| formula | space group | system | functional | remark | result |
|---|---|---|---|---|---|
| LaAlSb | P6$_{3}$/mmc, hexagonal | (10$\bar{1}$2) surface | ML-r²SCAN+rVV10 | - | surface energy per unit area 0.77 J/m^2 |
| Li$_{2}$NbVS$_{4}$ | P$\bar{6}$m2, hexagonal | (10$\bar{1}$3) surface | ML-DFT (r2SCAN) | - | surface energy per unit area 0.98 J/m^2 |
| BaBe2S3 | Cmc21 | (100) surface | ML-r²SCAN+rVV10 | - | surface energy per unit area 0.63 J/m^2 |
| bilayer AgCSO$_{3}$F$_{3}$ | - | - | ML-r²SCAN+rVV10 | this method failed a lab check | W$_{sep}$ 0.147 J/m^2 |